compound & space group & method & d(log moment)/d(log volume) \\
\hline
EuPtIn & Pnma & ML-r2SCAN & 0.01 \\
AlMgRu$_4$ & F$\bar{4}$3m & ML-r2SCAN & 4.49 \\
Ti5AlGaSiIr3 & I-4m2 & ML-r2SCAN & 1.98 \\
MoTiN$_2$ & Amm2 & ML-r2SCAN & 4.91 \\
Y2Mn2Al & Immm & ML-r2SCAN & 0.56 \\
BaFe(GeS$_3$)$_2$ & P$\bar{1}$ & ML-r²SCAN+U & 0.07 \\
Fe$_2$ReSi & F$\bar{4}$3m & ML-r2SCAN & 1.54 \\
Y$_2$CoNiN & P4/mmm & ML-r2SCAN & 1.70 \\
YSbFe$_2$O$_6$ & R3 & ML-r²SCAN+U & 0.10 \\
YVSe4 & P2/m & ML-r²SCAN+rVV10 & 0.33 \\
Sc$_{15}$Al$_6$Fe$_4$Ni$_5$ & P$\bar{3}$m1 & ML-r2SCAN & 1.76 \\
Ca$_2$CrRh$_3$O$_8$ & Cm & ML-r2SCAN & 0.26 \\